{"formula": "Hf-Ti-Nb compound HfTi3Nb", "sg": "No. 2", "case": "(001) slab", "xc": "ML-r2SCAN", "work function [eV]": 3.9}